# Output of a DFT surrogate for materials that may not exist (not simulated directly)

Au2CaO4 (space group I41/amd, No. 141) by ML-r²SCAN → average linear thermal expansion coefficient at 300 K 8.5 10⁻⁶/K
NbTiO4 (space group I41md, No. 109) by ML-r²SCAN+U → average linear thermal expansion coefficient at 300 K 4.4 10⁻⁶/K